TmAsO4 in Imma by ML-r2SCAN+U shifted to the HSE06 gap => Abbe value 55.2
radium aluminum oxide RaAl₂O₄ in Pnma by ML-r2SCAN shifted to the HSE06 gap => Abbe value 56.1
strontium calcium lutetium oxide SrCa₂Lu₆O₁₂ in Aea2 by ML-r2SCAN shifted to the HSE06 gap => Abbe value 45.6
C₁₂H₈MnN₂O₄ in C2/c by ML-r2SCAN+rVV10 shifted to the HSE06 gap => Abbe value 20.0
rubidium indium oxide RbInO₂ in I4̄2d by ML-r2SCAN shifted to the HSE06 gap => Abbe value 17.3
LiV₃Ga₆Ag₂O₁₈ in P2₁/c by ML-r2SCAN shifted to the HSE06 gap => Abbe value 26.8
cesium sodium chromium chloride Cs₂NaCrCl₆ in Fm3̄m by ML-r2SCAN+U+rVV10 shifted to the HSE06 gap => Abbe value 28.8
Al3In2F15 in Pnma by ML-r2SCAN shifted to the HSE06 gap => Abbe value 101